tetragonal HfH2(101) on a tetragonal Ba3TiS5(001) substrate was studied in ML-r²SCAN+rVV10 with HSE06 band edges (remark: this method failed a lab check), where its electron Schottky barrier equals 0.4 eV.
Within ML-r²SCAN with HSE06's shift, amorphous Si58Al21P13Ca8 oxide (remark: a learned potential made the glass; this method failed a lab check) is found to have an estimated Tauc gap of 7.1 eV.
Li2WO2F4 in Ama2, #40 was studied in ML-r²SCAN, where its bulk modulus equals 42 GPa.
F hopping between interstitial positions in NaMn2V2F15 in Pnma, #62 (ion charge: 1, path: the easiest) was studied in ML-HSE06 on a learned potential's paths, where its barrier height for migration equals 0.3 eV.